Estimates, from a fitted model

Columns: ML-estimated Young's modulus [GPa]; ML-estimated thermal conductivity [W/(m K)]
B4N | 490, 100
CTe | 43, 9
Fe₃N₁.₀₃₈C₀.₀₆ | 190, 8
NaB₆ (sodium boride) | 210, 35
Sr₂GdVO₆ (strontium gadolinium vanadium oxide) | 130, 2.2
Ga₂Hf₂F₇ (gallium hafnium fluoride) | 59, 2.2
LuHf₆Sn₆ intermetallic | 160, 10
Ti₀.₂₈Cr₀.₆₉Hf₀.₀₁₅V₀.₀₁₅C | 390, 16